Predictions of a model fitted to DFT (not calculations).

| Crystal | Space group | Functional | Vacuum work function [eV] |
|---|---|---|---|
| (101)-oriented Pr<sub>2</sub>Au<sub>5</sub>Zn<sub>5</sub> surface | No. 65 | ML-GGA-PBEsol | 4.01 |
| (11-20)-oriented Y<sub>2</sub>Nb<sub>2</sub>CuBiRh<sub>3</sub> surface | No. 160 | ML-r²SCAN | 3.73 |